Estimates for ideal, clean interfaces

We ran estimated r²SCAN+rVV10 on Pd$_{2}$Ge(10-10) grown on hexagonal Co(10-11) and found that its interface separation energy is 3.43 J/m2.

When Fm-3m Ag(111) on Pnnm InS(010) is calculated with estimated r²SCAN+rVV10 (remark: this method failed a lab check: work of separation), the interface separation energy is 1.06 J/m2.